Surrogate-model predictions for real and hypothetical materials (not calculations):

Q: What does ML-DFT (r2SCAN) give for PbK$_{2}$SeO$_{6}$ (space group Pnn2)?
A: The m$_{h}$ is 7 m0.

Task: estimate the ML-DFT (r2SCAN) result for Bi$_{2}$Co$_{2}$TiZr (space group Pm).
Answer: m$_{h}$ 1.2 m0

Q: What does ML-DFT (r2SCAN) give for Mg$_{3}$CaAs$_{4}$Br$_{4}$O$_{8}$ (space group C2)?
A: The m$_{h}$ is 3.0 m0.

Task: estimate the ML-r2SCAN+rVV10 result for NbRb$_{2}$S$_{3}$ (space group C2/c).
Answer: m$_{h}$ 5 m0

Q: What does ML-r2SCAN+rVV10 give for C$_{8}$H$_{5}$BrN$_{2}$Se (space group P$\bar{1}$)?
A: The m$_{h}$ is 5 m0.

Q: What does ML-r2SCAN+rVV10 give for N8H10Br2 (space group Fmmm)?
A: The m$_{h}$ is 3 m0.

Q: What does ML-DFT (r2SCAN) give for GaSi$_{3}$C$_{3}$N (space group C222$_{1}$)?
A: The m$_{h}$ is 0.8 m0.

Q: What does ML-r2SCAN+U give for CaYCrTcO6 (space group P21)?
A: The m$_{h}$ is 5 m0.